{"formula": "Cr₂MgO₁₆P₄Te₂", "sg": "P1̄", "xc": "ML-r²SCAN+U", "Poisson's ratio": 0.215}
{"formula": "Cu₈Hf₃Se₂₀Sr₈Zr", "sg": "I222", "xc": "ML-r²SCAN+rVV10", "Poisson's ratio": 0.289}